ML-r2SCAN+rVV10 with HSE06 band edges gives Cmcm Ta3N5(110) on F-43m GaAs(100) a valence band lineup (Ta$_{3}$N$_{5}$ measured from GaAs) of -1.71 eV.